TcO(SO4) [C2/c, monoclinic]; ML-r2SCAN and HSE06; static permittivity: 15.4